Hf₃Ni₂O₈ (space group C2/m) by ML-HSE -> predicted energy gap 4.6 eV
Li4Cr2Ti3V3O16 (space group Cm) by ML-HSE -> predicted energy gap 2.1 eV